Predictions of a model fitted to DFT (not calculations)

formula, space group, system, method, remark, result
Sn3Al7, C2/m, (001) surface, an ML model of the study of adsorption in HSE06+D4 (starting from r²SCAN's structures), -, HSE06+D4 adsorption energy of nitrogen 0.02 eV
GaP₀.₆₂₅As₀.₃₇₅/GaP₀.₃₁₂₅As₀.₆₈₇₅ interface on GaAs₀.₀₆₂₅P₀.₉₃₇₅(001), -, -, ML-HSE06 + SOC, this method failed a lab check, conduction band offset of GaAs₀.₆₈₇₅P₀.₃₁₂₅ with respect to GaAs₀.₃₇₅P₀.₆₂₅ -0.01 eV
ZnFe2SnO6, R3, -, ML-hybrid DFT (HSE06), -, electronic contribution to the dielectric constant 4.93
Y4IrMg, F-43m, -, ML-DFT (r2SCAN), -, bulk modulus K 59 GPa